Estimated by a model fitted to DFT

| compound | symmetry | case | functional | remark | result |
|---|---|---|---|---|---|
| wurtzite AlN | - | beryllium-indium pair (BeAl–InAl) | surrogate hybrid DFT (HSE06) | shallow levels aren't counted | (0/−) level's depth below the conduction band minimum 4.57 eV |
| A-La$_{2}$O$_{3}$ | - | cadmium-magnesium pair (CdLa–MgLa) | estimated hybrid DFT (HSE06) | shallow levels aren't counted | (2−/4−) level's depth below the conduction band minimum 0.23 eV |
| polar orthorhombic HfO$_{2}$ | No. 29 | titanium-hafnium pair (Ti$_{Hf}$–Hf$_{i}$) | ML-hybrid DFT (HSE06) | shallow levels aren't counted | (+/0) level's depth below the conduction band minimum 1.51 eV |
| diamond-cubic Ge | No. 227 | bismuth-copper pair (Bi$_{Ge}$–Cu$_{i}$) | ML-hybrid DFT (HSE06) | shallow levels aren't counted | (2+/0) level's depth below the conduction band minimum 0.14 eV |
| zinc-blende GaAs | F-43m | F on As's site next to interstitial Li | ML-estimated hybrid DFT (HSE06) | shallow levels aren't counted | (3+/+) level's depth below the conduction band minimum 1.06 eV |
| HfZrO4 | Pc | La on Zr's site next to interstitial N, an ordered alloy | surrogate hybrid DFT (HSE06) | shallow levels aren't counted | (+/0) level's depth below the conduction band minimum 3.54 eV |
| tetragonal TiSrO$_{3}$ | - | beryllium-chlorine pair (Be$_{Ti}$–Cl$_{i}$) | ML-estimated hybrid DFT (HSE06) | shallow levels aren't counted | (2−/3−) level's depth below the conduction band minimum 0.52 eV |
| 3C-SiC | No. 216 | cobalt-sulfur pair (CoSi–SSi) | ML-predicted hybrid DFT (HSE06) | shallow levels aren't counted | (+/0) level's depth below the conduction band minimum 0.14 eV |